# Approximate values from a learned model for known or invented materials (not first-principles results)

ML-r²SCAN gives a dilute Ag solute in Ta in Im-3m, No. 229 a heat of solution from its element of 1.00 eV.

ML-r2SCAN with HSE06 band edges gives CdTe(110) covered by Mg2La (remark: this method failed a lab check) an electron barrier of -0.15 eV.

ML-r2SCAN+U and HSE06 gives KNb13O33 in C2/m, No. 12 a static dielectric constant of 29.3.

ML-HSE predicts that W2Si3Sb3SeO3 in R3, No. 146 has a predicted band gap of 0.77 eV.